Q: What does ML-r²SCAN give for monoclinic InMg$_3$Y (P2$_1$/m, No. 11)?
A: The formation energy is -0.21 eV/atom.

Task: estimate the ML-B3LYP result for tetragonal BGaAs$_2$ (P$\bar{4}$m2, No. 115).
Answer: formation energy -0.15 eV/atom